{"compound": "rhombohedral Lu3O2", "space_group": "R-3m, #166", "method": "ML-r2SCAN", "energy of cohesion [eV atom⁻¹]": 6.18}
{"compound": "Al2AgTe3Pd22", "space_group": "P312", "method": "ML-r2SCAN", "energy of cohesion [eV atom⁻¹]": 4.07}
{"compound": "hexagonal Mg3MnIn3Ge2", "space_group": "P-62m, #189", "method": "ML-r2SCAN", "energy of cohesion [eV atom⁻¹]": 2.65}
{"compound": "monoclinic Y2Pd2Ga3", "space_group": "C2/m, #12", "method": "ML-r2SCAN", "energy of cohesion [eV atom⁻¹]": 4.37}
{"compound": "monoclinic CaSeO3", "space_group": "C2/c, #15", "method": "ML-r2SCAN", "energy of cohesion [eV atom⁻¹]": 4.62}
{"compound": "PtZnSb", "space_group": "F-43m", "method": "ML-r2SCAN", "energy of cohesion [eV atom⁻¹]": 3.69}
{"compound": "triclinic BeSi2Sb2", "space_group": "P1, #1", "method": "ML-r²SCAN+rVV10", "energy of cohesion [eV atom⁻¹]": 3.80}
{"compound": "cubic Ca3GaN", "space_group": "Pm-3m, #221", "method": "ML-r2SCAN", "energy of cohesion [eV atom⁻¹]": 3.49}